Surrogate-model predictions for real and hypothetical materials (not simulated directly)

Formula & Functional & Remark & Electron barrier from the first layer into the second [eV] \\
\hline
Ca$_{0.5}$Pb$_{0.5}$ZrO$_3$–Ba$_{0.5}$Ca$_{0.5}$Zr$_{0.75}$Ge$_{0.25}$O$_3$ heterointerface, pseudomorphic on Ba$_{0.5}$Sr$_{0.5}$Zr$_{0.75}$Hf$_{0.25}$O$_3$(001) & an ML model of a dielectric-dependent hybrid + spin-orbit coupling & this method failed a lab check & 0.0 \\
BiScO$_3$–SrHfO$_3$ heterointerface, pseudomorphic on KTaO$_3$(001) & an ML model of a dielectric-dependent hybrid + spin-orbit coupling & this method failed a lab check & 1.6 \\
CaHfO$_3$–K$_{0.5}$Na$_{0.5}$NbO$_3$ heterointerface, pseudomorphic on Ba$_{0.5}$Pb$_{0.5}$Ti$_{0.25}$Ge$_{0.75}$O$_3$(001) & an ML model of a dielectric-dependent hybrid + spin-orbit coupling & this method failed a lab check & -3.3 \\
KTaO$_3$–AgTa$_{0.25}$Sb$_{0.75}$O$_3$ heterointerface, pseudomorphic on LaAl$_{0.75}$In$_{0.25}$O$_3$(001) & an ML model of a dielectric-dependent hybrid + spin-orbit coupling & this method failed a lab check & -0.9 \\
Ba$_{0.5}$Ca$_{0.5}$Zr$_{0.25}$Sn$_{0.75}$O$_3$–BaSn$_{0.5}$Ge$_{0.5}$O$_3$ heterointerface, pseudomorphic on PbZr$_{0.5}$Ti$_{0.5}$O$_3$(001) & an ML model of a dielectric-dependent hybrid + spin-orbit coupling & this method failed a lab check & -2.9 \\
K0.5Na0.5Nb0.5Sb0.5O3/NaTa0.5Sb0.5O3 on BaHf0.25Ti0.75O3(001) & an ML model of a dielectric-dependent hybrid + spin-orbit coupling & this method failed a lab check & 0.3 \\
PbTiO3/LaAl0.5Sc0.5O3 on PbHf0.5Ge0.5O3(001) & an ML model of a dielectric-dependent hybrid + spin-orbit coupling & this method failed a lab check & 2.8 \\
β-Al$_{1.5}$In$_{0.5}$O$_3$–β-Al$_{0.75}$Ga$_{1.25}$O$_3$ heterointerface, pseudomorphic on β-Al$_{1.25}$Ga$_{0.75}$O$_3$($\bar{2}$01) & an ML model of a dielectric-dependent hybrid + spin-orbit coupling & this method failed a lab check & -0.3 \\
SrSnO$_3$–KTa$_{0.75}$Sb$_{0.25}$O$_3$ heterointerface, pseudomorphic on KTa$_{0.25}$Nb$_{0.75}$O$_3$(001) & an ML model of a dielectric-dependent hybrid + spin-orbit coupling & this method failed a lab check & -0.2 \\
KNb0.5Sb0.5O3/Ba0.5Sr0.5TiO3 on KNbO3(001) & an ML model of a dielectric-dependent hybrid + spin-orbit coupling & this method failed a lab check & -0.6 \\
LaSc0.5Y0.5O3/Ba0.5Pb0.5Hf0.5Ti0.5O3 on YLuO3(001) & an ML model of a dielectric-dependent hybrid + spin-orbit coupling & this method failed a lab check & -2.5 \\
PbSnO$_3$–Ba$_{0.5}$Pb$_{0.5}$TiO$_3$ heterointerface, pseudomorphic on SrTiO$_3$(001) & an ML model of a dielectric-dependent hybrid + spin-orbit coupling & this method failed a lab check & -0.3 \\
PbTiO$_3$–BiGaO$_3$ heterointerface, pseudomorphic on BaTi$_{0.75}$Ge$_{0.25}$O$_3$(001) & an ML model of a dielectric-dependent hybrid + spin-orbit coupling & this method failed a lab check & 0.6 \\
β-Al$_{1.25}$Ga$_{0.75}$O$_3$–β-Al$_{0.5}$Ga$_{1.5}$O$_3$ heterointerface, pseudomorphic on β-Ga$_2$O$_3$(001) & an ML model of a dielectric-dependent hybrid + spin-orbit coupling & this method failed a lab check & -0.7 \\
β-Al$_{0.5}$In$_{0.5}$GaO$_3$–β-Al$_{0.25}$Ga$_{1.75}$O$_3$ heterointerface, pseudomorphic on β-Ga$_2$O$_3$(001) & an ML model of a dielectric-dependent hybrid + spin-orbit coupling & this method failed a lab check & 0.2 \\
YScO$_3$–CaSnO$_3$ heterointerface, pseudomorphic on PrScO$_3$(001) & an ML model of a dielectric-dependent hybrid + spin-orbit coupling & this method failed a lab check & -2.6 \\